Estimates, from a fitted model

Columns: ML-estimated ΔH_f [eV/at.]; ML-estimated volume modulus [GPa]
ErEuCsBr6 -2.23 14.1
BSn3 0.00 68
Sn2CeO6 -2.53 161
GaN0.94As0.06 (space group P63mc, hexagonal) -0.67 186
MgGe2O6 (space group C2/m) -2.12 118
Ca4GeP4 -1.11 55
Ni2LaCl7 -1.67 29.3
Co3O -0.46 174